Machine-learning estimates, not calculations

cubic CsPbF3(100)/marcasite-type OsSb2(101) by ML-r2SCAN+rVV10 => work of separation 0.75 J m-2
cubic HfRu(110)/monoclinic ZrSe3(101) by ML-r2SCAN+rVV10 (remark: this method failed a lab check: work of separation) => work of separation 2.5 J m-2
orthorhombic Ir2Si(001)/orthorhombic ZrGe2(001) by ML-r2SCAN+rVV10 => work of separation 3.36 J m-2
corundum-type Mg4Nb2O9(0001)/trigonal BaMg2P2(0001) by ML-r2SCAN+rVV10 => work of separation 1.19 J m-2